Machine-learning estimates, not calculations

formula & symmetry & system & functional & remark & (+1/0) level's depth below the conduction band minimum [eV] \\
\hline
4H-SiC & P63mc & Te on C's site next to a vacancy of C & ML-hybrid DFT (HSE06) & shallow levels aren't counted & 1.25 \\
carbon (C) & Fd-3m, cubic & chlorine–phosphorus defect pair (Cl$_\text{C}$–P$_\text{C}$) & ML-predicted hybrid DFT (HSE06) & shallow levels aren't counted & 2.34 \\